ML estimates for possibly hypothetical materials (not calculations).

According to ML-r2SCAN meta-GGA, orthorhombic Li6Zn3GaAu2 in No. 47 has a bulk modulus of 55 GPa.